A fitted model's guesses.

crystal & symmetry & method & static εr \\
\hline
palladium tantalum oxide PdTa2O6 & P4_2/mnm & ML-DFT (r2SCAN) & 35 \\
actinium thorium protactinium oxide AcThPaO6 & Imm2 & ML-DFT (r2SCAN) & 24 \\
Cd2ZnAlSi2As5S & P1 & ML-r²SCAN and HSE06 & 11 \\
calcium titanium nitride Ca7TiN6 & Ibam & ML-DFT (r2SCAN) & 18 \\
bismuth aluminum oxide BiAlO3 & P-1 & ML-DFT (r2SCAN) & 17 \\
silver tantalum oxide AgTa2O6 & C2/m & ML-DFT (r2SCAN) & 26 \\
Gd3HfAs2F7 & P6_3/mmc & ML-DFT (r2SCAN) & 27 \\
potassium lithium arsenide KLi2As & Pmmn & ML-DFT (r2SCAN) & 10 \\
CsInO2 & Immm & ML-DFT (r2SCAN) & 11 \\
YSiBO5 & P3_1 & ML-r²SCAN+U, with HSE06's ε∞ & 10 \\
potassium aluminum sulfide KAl5S8 & P1 & ML-r²SCAN and r²SCAN+rVV10 & 10 \\
Cd7Sn4Se14S & I-4 & ML-hybrid DFT (HSE06) & 10 \\
BaY2Si3O10 & P21/m & ML-PBE0 & 10 \\
sodium nickel aluminum fluoride Na5Ni2AlF12 & P-1 & ML-r²SCAN+U, with HSE06's ε∞ & 7 \\
potassium terbium silver sulfide KTb2AgS4 & Cmcm & ML-DFT (r2SCAN) & 15 \\
Te3P16Se9S12 & C2/m & ML-r²SCAN and r²SCAN+rVV10 & 20 \\